# Output of a DFT surrogate for known or invented materials

crystal & space group & method & remark & result \\
\hline
Bi$_2$CdO$_4$ & P4$_2$/mbc & ML-HSE06 & - & electronic dielectric constant 4.4 \\
monolayer antimonene on Ni(100) & - & ML-r²SCAN+rVV10 with HSE06 band edges & this method failed a lab check & electron injection barrier 0.9 eV \\